Estimated by a model fitted to DFT

When a complex of one Li atom in an interstitial position and the F_i defect at nearest-neighbour separation in 4H-SiC is calculated with ML-predicted HSE06, the binding energy, neutral complex from neutral partners is 4.23 eV.
When a W atom occupying a Hf site next to Y replacing a Hf atom in polar orthorhombic HfO2 is calculated with ML-estimated HSE06, the binding energy (positive if they attract) (Fermi level at mid-gap) is 0.44 eV.